{"compound": "Cs2Ca2GaBiSb2", "space_group": "C2", "method": "ML-r2SCAN shifted to the HSE06 gap with spin–orbit coupling", "refractive index at 589 nm": 3.45}
{"compound": "tetragonal LiAl3As2S2", "space_group": "P-4m2", "method": "ML-r2SCAN shifted to the HSE06 gap", "refractive index at 589 nm": 2.58}